Formula & Space group & Theory & Optical reflectivity R at 633 nm [%] \\
\hline
monoclinic Sc$_{7}$Ti$_{24}$SnC$_{6}$ & P2, monoclinic & ML-r²SCAN & 51.3 \\
tetragonal CaCr$_{2}$SnO & P4/mmm, tetragonal & ML-r²SCAN & 47.2 \\
Y2Mg22Zr4Ge2Ir & P4/mmm & ML-r²SCAN & 60.1 \\
monoclinic TaNb$_{3}$N$_{5}$ & Cm, monoclinic & ML-r²SCAN & 52.4 \\